Neural-network predictions (not first-principles results)

Formula; Symmetry; Case; Functional; Result
Dy4Ni9Ir2Rh; Pmm2; (001) surface; ML-RPBE; DFT-RPBE adsorption energy E_ads of O -0.9 eV
tetragonal Al₂BiAs(110) surface; I-42d; -; an ML model of the study of adsorption in HSE06+D4 (starting from r2SCAN+rVV10's structures); ΔE_S* (HSE06+D4) -0.6 eV
orthorhombic Hf₄CN₂(041) surface; Cmcm; -; ML-RPBE; ΔE_ads(COOH) at the RPBE level -2.6 eV
rhombohedral LuHfCuAl₃(0001) surface; R3m; -; an ML model of the study of adsorption in HSE06+D4 (starting from r2SCAN's structures); E_ads of CO (HSE06+D4) -2.3 eV